Machine-learning estimates

[ML-r2SCAN+rVV10 with HSE06 band edges] Pnma BiCuS2(001) on R3m InSe(0001): valence band step from InSe to BiCuS2 = -0.18 eV
[ML-r2SCAN+rVV10] C14H15NOMo (Pc): average electron effective mass = 7.4 m0
[ML-r2SCAN+rVV10] a-BTe (atomic ratio B:Te = 44:56) (remark: a learned potential made the glass): formation energy = 0.06 eV/atom
[ML-r2SCAN] amorphous Si70Al17B7Ti6 oxide (remark: a learned potential made the glass): low-frequency dielectric constant = 4.52
[ML-r2SCAN+rVV10] (100)-oriented As4 Be1 Ca1 Si2 surface (I-4): surface energy γ = 0.67 J/m^2
[ML-r2SCAN] Ca2 Ir2 Mn1 (Immm): heat of formation = -0.47 eV/atom
[ML-r2SCAN+rVV10] RuAl (110) contact to 1L ZrNCl: ideal work of separation (unrelaxed) = 0.37 J/m^2
[ML-r2SCAN+rVV10] P21/c Mg3P2O8(011) on Fd-3m Ge(111) (remark: this method failed a lab check): ideal work of separation = 0.57 J/m^2